Learned estimates of DFT results for real and hypothetical materials (not calculations)

an Al0.9375Ga0.0625N/In0.25Al0.625Ga0.125N heterostructure on GaN(0001) was studied in ML-HSE06 + spin-orbit coupling (remark: this method failed a lab check), where its electron barrier from the first layer into the second equals -1.3 eV. Within ML-HSE06 + spin-orbit coupling, a Hg0.125Mg0.875S/In0.3125Al0.6875As0.3125P0.6875 heterostructure on AlAs(001) (remark: this method failed a lab check) is found to have an electron barrier from the first layer into the second of 0.2 eV.